Neural-network predictions for materials that may not exist (not calculations).

With ML-DFT-PBEsol, we obtain for Y6InSi2Se3 (C2/m, #12) a bulk modulus of 70 GPa. With ML-r2SCAN+rVV10, we obtain for the (10-1) surface of In2GeI8 (C2/m, #12) an ionization potential of 6.4 eV. Calculations on the a-Ga0.6Zr0.4O1.7/1L-MoSe2 heterojunction with ML-r2SCAN with hybrid band edges (remark: a learned potential made the glass; this method failed a lab check) yield an electron barrier of 0.8 eV. With ML-r2SCAN+rVV10, we obtain for a-HfO2-SiO2 (molar ratio 77:23) (remark: a learned potential made the glass) a formation energy of -3.5 eV/atom.